Estimated by a model fitted to DFT

ML-estimated r2SCAN+rVV10 predicts that Nb(110) on CaWO4(001) (scheelite structure) (remark: this method failed a lab check: a work of adhesion's change between two substrates) has a work of interfacial separation per unit area of 1.61 J/m^2. ML-estimated r2SCAN+rVV10 predicts that orthorhombic SrZnO2(001) with a cubic LaCd(110) overlayer (remark: this method failed a lab check: work of separation) has an interface separation energy of 1.63 J/m^2. ML-estimated r2SCAN+rVV10 gives RuAl(110)/TaC(110) (remark: this method has passed no lab check, and failed one on pairs that react) a work of interfacial separation per unit area of 4.53 J/m^2. ML-estimated r2SCAN+rVV10 gives Fm-3m Au(111) on Pm-3n W(110) an interface separation energy of 4.04 J/m^2. ML-estimated r2SCAN+rVV10 predicts that Fm-3m ScN(100) on P-3m1 MgCl2(0001) has an interface separation energy of 0.35 J/m^2. ML-estimated r2SCAN+rVV10 gives tetragonal Bi2O2Se(112) with a tetragonal VNi3(101) overlayer (remark: this method failed a lab check: work of separation) an interface separation energy of 3.13 J/m^2. ML-estimated r2SCAN+rVV10 gives Im-3m Mo(111) on R3m BaTiO3(11-20) (remark: this method failed a lab check: work of separation) an interface separation energy of 1.92 J/m^2. ML-estimated r2SCAN+rVV10 gives Fm-3m NiSi2(111) on Pm-3n Nb3Te(111) an interface separation energy of 3.51 J/m^2. ML-estimated r2SCAN+rVV10 predicts that Pm-3m ZrRh3(111) on P63/mmc Zr(0001) has an interface separation energy of 4.91 J/m^2. ML-estimated r2SCAN+rVV10 predicts that tetragonal TaO2(100) with a hexagonal CoSn(20-21) overlayer has an interface separation energy of 1.4 J/m^2. ML-estimated r2SCAN+rVV10 predicts that rhombohedral NaYS2(0001) with a cubic ScSb(100) overlayer (remark: this method failed a lab check: work of separation) has an interface separation energy of 0.28 J/m^2. ML-estimated r2SCAN+rVV10 gives orthorhombic CaAg(001) with a cubic Au(111) overlayer an interface separation energy of 2.39 J/m^2. ML-estimated r2SCAN+rVV10 gives cubic CoAl(100) with a hexagonal Hf(10-10) overlayer an interface separation energy of 5.66 J/m^2. ML-estimated r2SCAN+rVV10 predicts that cubic LaMg3(111) with a cubic LuMg(110) overlayer has an interface separation energy of 1.82 J/m^2. ML-estimated r2SCAN+rVV10 gives Pm-3m BaMoO3(111) on Pm-3m YbHg(110) an interface separation energy of 2.34 J/m^2. ML-estimated r2SCAN+rVV10 predicts that Pm-3m LuMg(100) on Fd-3m Fe3O4(100) has an interface separation energy of 3.43 J/m^2. ML-estimated r2SCAN+rVV10 gives trigonal SrMg2Bi2(0001) with a cubic LuPd(110) overlayer (remark: this method failed a lab check: work of separation) an interface separation energy of 1.38 J/m^2. ML-estimated r2SCAN+rVV10 gives orthorhombic ZrGe2(001) with a trigonal SiTe2(01-11) overlayer an interface separation energy of 1.33 J/m^2. ML-estimated r2SCAN+rVV10 predicts that cubic Ti3InN(100) with a cubic Pb(111) overlayer has an interface separation energy of 1.91 J/m^2. ML-estimated r2SCAN+rVV10 gives Ir(001) on BaWO4(001) (scheelite structure) (remark: this method failed a lab check: a work of adhesion's change between two substrates) a work of interfacial separation per unit area of 1.07 J/m^2. ML-estimated r2SCAN+rVV10 gives hexagonal Ti5Si3(10-10) with a tetragonal Nb5Ge3(110) overlayer an interface separation energy of 4.34 J/m^2. ML-estimated r2SCAN+rVV10 gives CuZn(110) on Al2SiO5(001) (andalusite structure) (remark: this method failed a lab check: a work of adhesion's change between two substrates) a work of interfacial separation per unit area of 0.76 J/m^2. ML-estimated r2SCAN+rVV10 gives Ibam V6Si5(010) on P63/mmc LiNbO2(0001) (remark: this method failed a lab check: work of separation) an interface separation energy of 0.86 J/m^2. ML-estimated r2SCAN+rVV10 predicts that cubic ScSe(100) with a cubic YMg(110) overlayer has an interface separation energy of 1.35 J/m^2. ML-estimated r2SCAN+rVV10 predicts that tetragonal CaZnF4(101) with an orthorhombic CsO(011) overlayer has an interface separation energy of 0.56 J/m^2. ML-estimated r2SCAN+rVV10 predicts that tetragonal CoF2(100) with a cubic BaS(100) overlayer has an interface separation energy of 0.86 J/m^2. ML-estimated r2SCAN+rVV10 gives cubic YIr2(110) with a monoclinic MoO2(10-1) overlayer an interface separation energy of 2.59 J/m^2. ML-estimated r2SCAN+rVV10 gives Fd-3m LaNi2(111) on F-43m TmNiSb(100) (remark: this method failed a lab check: work of separation) an interface separation energy of 2.27 J/m^2. ML-estimated r2SCAN+rVV10 predicts that Pm-3m MgPd(100) on Fddd TiSi2(001) has an interface separation energy of 3.25 J/m^2. ML-estimated r2SCAN+rVV10 gives tetragonal WSi2(101) with an orthorhombic Pd3S(001) overlayer an interface separation energy of 3.15 J/m^2. ML-estimated r2SCAN+rVV10 predicts that tetragonal Ba2ZrO4(001) with a cubic Co(100) overlayer (remark: this method failed a lab check: work of separation) has an interface separation energy of 0.74 J/m^2. ML-estimated r2SCAN+rVV10 predicts that I-42d AgInSe2(110) on Pnnm OsSb2(010) has an interface separation energy of 1.05 J/m^2.